formula, space group, system, theory, remark, result
CdInAlSe4, No. 82, "F substituting for Se (F_Se), optimal growth conditions for forming the defect", ML-r2SCAN with HSE06 band edges, further charges may be stable, defect formation energy at mid-gap 1.42 eV
erbium vanadate (ErVO4), No. 88, Ni interstitial (Ni_i), "an ML model of the study of a defect (r2SCAN, against HSE06's band edges)", further charges may be stable, "defect formation energy (DFE) with E_F at the center of the band gap, under defect-favoring growth conditions 0.90 eV"
AlSi4As, No. 156, "Si vacancy defect (Vac_Si), optimal growth conditions for forming the defect", ML-r2SCAN with HSE06 band edges, further charges may be stable, defect formation energy at mid-gap 3.21 eV
aluminum monophosphide (AlP), No. 216, Li substituting for Al (Li_Al), "an ML model of the study of a defect (r2SCAN, against HSE06's band edges, with one trapped carrier's self-interaction removed)", further charges may be stable, "defect formation energy (DFE) with E_F at the center of the band gap, under defect-favoring growth conditions 2.16 eV"